Rough figures, taken from calculations and perturbed at random

[approximate HSE06] monoclinic HfO2, Si in place of one Hf atom beside C in place of one O atom (remark: C_O–Si_Hf(+6) has rearranged away from the named sites; C_O–Si_Hf(+6) may not be converged): transition level above valence band (+6/+4) = 2.03 eV
[approximate HSE06] wurtzite AlN, nearest-neighbor pair of C in place of one N atom and a B atom occupying an Al site (remark: B_Al–C_N(+5) has rearranged away from the named sites; B_Al–C_N(+5) may not be converged; B_Al–C_N(+3) has rearranged away from the named sites): distance of the +5/+3 level below the conduction band = 5.01 eV
[approximate HSE06] β-Ga2O3, missing oxygen atom beside a carbon atom occupying an oxygen site: ε(+2/0) measured down from the conduction band edge = 1.29 eV
[approximate HSE06] 4H-SiC [P63mc], B_Si-O_i complex (remark: B_Si–O_i can rearrange into a lower defect): binding energy (positive if they attract) (B_Si(-1) + O_i(0) → B_Si–O_i(-1)) = 0.99 eV
[approximate HSE06] h-BN [P63/mmc], B monovacancy adjacent to an empty N lattice site (remark: the host may rearrange around v_B–v_N(+1); v_B can rearrange into a lower defect): binding energy of the pair in charge state +1 = 3.53 eV
[approximate HSE06] hexagonal La2O3, Y replacing a La atom next to a La vacancy: complex binding energy, Y_La(0) + v_La(-3) → Y_La–v_La(-3) = -0.28 eV
[approximate r2SCAN] W, vacancy-mediated Cr_W (V_W partner), bcc (remark: The final single points moved r2SCAN's barrier by +0.25 eV, so it depends on the k-points, or on which electronic state a run finds): migration enthalpy (in all three dimensions) = 1.82 eV
[approximate r2SCAN] WS2, N substituting S and migrating via a S vacancy in the +1 charge state, bulk 2H: long-range migration barrier (within the (0 0 1) plane) = 4.02 eV